Calculated results with some random noise added

c-silicon, Se–vacancy pair (Se_Si–Vac_Si) / approximate HSE06 (remark: at or just beyond a band edge in HSE06) / transition level above valence band (+2/+1) -0.22 eV
monoclinic hafnium dioxide (space group P21/c), S–N defect pair (S_O–N_i) / approximate HSE06 (remark: S_O–N_i(+3) can rearrange into a lower defect; S_O–N_i(+1) can rearrange into a lower defect; S_O–N_i can rearrange into a lower defect; a level of S_O–N_i may be missing) / transition level above valence band (+3/+1) 2.22 eV